Surrogate-model predictions

Within ML-estimated r²SCAN+rVV10, the P42/mnm GeO2 (110)/Fm-3m CaSe (100) interface is found to have a separation work of 0.63 J m-2.
Within ML-estimated r²SCAN+rVV10, the Pnma BaI2 (101)/Fm-3m HfO2 (110) interface is found to have a separation work of 0.71 J m-2.
the P-31m Ta2N (0001)/Fd-3m Pd13Te3 (111) interface was studied in ML-estimated r²SCAN+rVV10, where its separation work equals 4.6 J m-2.
Fm-3m K2PtCl6(110) on R-3m Ba3As2O8(01-12) was studied in ML-estimated r²SCAN+rVV10, where its separation work equals 0.27 J m-2.
the Pm-3m HoTl (110)/Pnma NiSi (011) interface was studied in ML-estimated r²SCAN+rVV10, where its separation work equals 2.77 J m-2.
the Pm-3m RuAl (100)/P4/mmm CoPt (001) interface was studied in ML-estimated r²SCAN+rVV10, where its separation work equals 4.44 J m-2.
the P21/m Ta2Se3 (10-1)/P-3m1 La2O2S (0001) interface was studied in ML-estimated r²SCAN+rVV10 (remark: this method failed a lab check: work of separation), where its separation work equals 0.72 J m-2.
F-43m GaAs(110) on Pm-3m CsCl(110) was studied in ML-estimated r²SCAN+rVV10, where its separation work equals 0.28 J m-2.
the Pm-3m Ti3InN (111)/Pbcn BiVO4 (001) interface was studied in ML-estimated r²SCAN+rVV10 (remark: this method failed a lab check: work of separation), where its separation work equals 2.99 J m-2.
Within ML-estimated r²SCAN+rVV10, the P-6m2 ZrTe (10-11)/I4/mmm HfH2 (112) interface is found to have a separation work of 2.38 J m-2.
the Pm-3m PdCu3 (111)/Fd-3m ZrMo2 (111) interface was studied in ML-estimated r²SCAN+rVV10, where its separation work equals 4.2 J m-2.
Within ML-estimated r²SCAN+rVV10, the P63/mmc K3Bi (0001)/F-43m CdSe (110) interface is found to have a separation work of 0.49 J m-2.
the P63/mmc RhTe (10-11)/Ibam V6Si5 (010) interface was studied in ML-estimated r²SCAN+rVV10, where its separation work equals 3.32 J m-2.
the interface between Re (0001) and N-terminated ε-TaN-type TaN (11−21) was studied in ML-estimated r²SCAN+rVV10 (remark: this method has passed no lab check, and failed one on pairs that react), where its ideal work of separation (W_sep) equals 3.55 J m-2.
Within ML-estimated r²SCAN+rVV10, the I4/mmm Pt2Si (101)/Pm-3m HfRu (111) interface is found to have a separation work of 3.91 J m-2.
Within ML-estimated r²SCAN+rVV10, the P63/mmc Tm (10-11)/Pm-3n Cr3Si (100) interface is found to have a separation work of 3.55 J m-2.
Within ML-estimated r²SCAN+rVV10, the F-43m AlP (110)/Pnma LaGaO3 (100) interface is found to have a separation work of 2.11 J m-2.
Within ML-estimated r²SCAN+rVV10, R-3 Ba2BiSbO6(11-20) on P-4m2 AlInAs2(112) [zincblende (110)] is found to have a separation work of 1.13 J m-2.
the Fm-3m Pt (110)/I23 Bi12GeO20 (110) interface was studied in ML-estimated r²SCAN+rVV10 (remark: this method failed a lab check: work of separation), where its separation work equals 1.51 J m-2.
Fd-3m Si(111) on F-43m BeTe(100) was studied in ML-estimated r²SCAN+rVV10, where its separation work equals 1.29 J m-2.
the Pnma Co2Si (101)/P-62m CaAgP (10-10) interface was studied in ML-estimated r²SCAN+rVV10 (remark: this method failed a lab check: work of separation), where its separation work equals 3.07 J m-2.
Within ML-estimated r²SCAN+rVV10, the Pm-3m HoRh (100)/P4/nmm BaHCl (001) interface (remark: this method failed a lab check: work of separation) is found to have a separation work of 0.67 J m-2.
the Pnma TiSi (110)/I-42d SiO2 (110) interface was studied in ML-estimated r²SCAN+rVV10 (remark: this method failed a lab check: work of separation), where its separation work equals 1.74 J m-2.
the Pm-3m TiRe (111)/F-43m BN (111)B interface was studied in ML-estimated r²SCAN+rVV10 (remark: this method failed a lab check: work of separation), where its separation work equals 4.39 J m-2.